Rough figures, taken from calculations and perturbed at random

| crystal | case | functional | remark | E_CBM - E(2+/1+) [eV] |
|---|---|---|---|---|
| monoclinic hafnium(IV) oxide | N_{i} center | approximate HSE06 | N_i can rearrange into a lower defect | 3.81 |